Estimates for ideal, clean interfaces

W (110) (Im3̄m)/CoPt (101) (P4/mmm) stack by ML-predicted r²SCAN+rVV10 => work of separation 5.06 J/m²
P63/mcm Zr5Al3C(0001) on F-43m ZnSe(111)B by ML-predicted r²SCAN+rVV10 (remark: this method failed a lab check: work of separation) => work of separation 2.13 J/m²
Ni₃N (0001) (P6₃22)/ZrTe₅ (010) (Cmcm) stack by ML-predicted r²SCAN+rVV10 => work of separation 1.47 J/m²
ScSi (001) (Cmcm)/PtS (110) (P4₂/mmc) stack by ML-predicted r²SCAN+rVV10 (remark: this method failed a lab check: work of separation) => work of separation 3.24 J/m²